Output of a DFT surrogate for real and hypothetical materials (not simulated directly).

With ML-r2SCAN+rVV10, we obtain for Bi2OS2 [C2/m] (calculated at 300 K) a lattice contribution to thermal conductivity in the isotopically pure limit of 2.40 W m⁻¹ K⁻¹.
Calculations on glassy HfAlOxNy (Hf:Al = 76:24, O:N = 58:42) with ML-r2SCAN with HSE06's shift (remark: a learned potential made the glass; this method failed a lab check) yield a predicted Eg (Tauc) of 3.54 eV.
With an ML model of a dielectric-dependent hybrid + SOC, we obtain for the junction between CaHfO3 and K0.5Na0.5SbO3, pseudomorphic on SrTiO3(001) (remark: this method failed a lab check) a valence band lineup (CaHfO3 measured from K0.5Na0.5SbO3) of 0.40 eV.
Calculations on C3H10Br3SbSn [P21] with ML-r2SCAN+rVV10 yield an electron band mass of 0.99 mₑ.
With ML-r2SCAN+rVV10, we obtain for the (100) surface of LiSeH [Ama2] an E_surf of 0.24 J m-2.
With ML-hybrid DFT (HSE06), we obtain for Li on Zn's site in ZnGeAs2 [I-42d] (remark: further charges may be stable) a charge-state transition level (0/-) referenced to the VBM of 0.02 eV.
Calculations on AsGe16HfNa7Pd7(0001) [P-3m1] with ML-RPBE yield an E_ads(S) from RPBE of -0.49 eV.
Calculations on CaCu6F2O6 [P63/mmc] with ML-DFT (r2SCAN) yield a bulk modulus K of 120 GPa.
With ML-r2SCAN+rVV10, we obtain for amorphous Mo92Al8 oxide (remark: a learned potential made the glass) an E of 41.2 GPa.
Calculations on a neutral Sn vacancy in Cu6SnWSe8 [F-43m] (Sn-rich) with ML-DFT (r2SCAN) yield an E_f of 2.89 eV.
With ML-r2SCAN+rVV10 with HSE06 band edges, we obtain for a Hf (0001)/hexagonal CdSe (0001)A Schottky contact (remark: this method failed a lab check) a φBn of -0.13 eV.
With ML-DFT (r2SCAN), we obtain for B3Ca2H3O11Y2 [C2/m] (calculated at 300 K) a lattice contribution to thermal conductivity in the isotopically pure limit of 3.3 W m⁻¹ K⁻¹.